ML-r2SCAN with HSE06 band edges gives the interface between ScNi$_2$Ga and Si(001), with segregated F (remark: this method failed a lab check) an electron barrier of 0.28 eV.
ML-r2SCAN with HSE06 band edges predicts that the interface between GdB$_6$ and InAs(001) (remark: this method failed a lab check; 4f levels left out) has an electron barrier of -0.57 eV.
ML-r2SCAN with HSE06 band edges predicts that Ni3Si on O-terminated diamond(001) (remark: this method failed a lab check) has an electron barrier of 3.31 eV.
ML-r2SCAN with HSE06 band edges predicts that the interface between NbB and BP(001) (remark: this method failed a lab check) has an electron barrier of 1.17 eV.
ML-r2SCAN with HSE06 band edges gives the interface between TiGa$_3$ and AlN(000$\bar{1}$) (remark: this method failed a lab check) an electron barrier of 2.03 eV.
ML-r2SCAN with HSE06 band edges gives the interface between YGa$_6$ and GaP(001) (remark: this method failed a lab check) an electron barrier of 0.91 eV.
ML-r2SCAN with HSE06 band edges gives the interface between Zr$_3$Au and Cd$_2$SeTe(001) (remark: this method failed a lab check) an electron barrier of -0.10 eV.
ML-r2SCAN with HSE06 band edges predicts that NbAl3 on Si(110) (remark: this method failed a lab check) has an electron barrier of 0.43 eV.
ML-r2SCAN with HSE06 band edges predicts that Ca5Ag3 on β-Ga2O3(100) (remark: this method failed a lab check) has an electron barrier of 0.08 eV.
ML-r2SCAN with HSE06 band edges gives the interface between YIn$_3$ and diamond(110) (remark: this method failed a lab check) an electron barrier of 4.14 eV.
ML-r2SCAN with HSE06 band edges gives the interface between W$_2$B and H-terminated diamond(001) (remark: this method failed a lab check) an electron barrier of 4.84 eV.
ML-r2SCAN with HSE06 band edges gives C49-TiSi2 on AlN(000-1) (remark: this method failed a lab check) an electron barrier of 2.27 eV.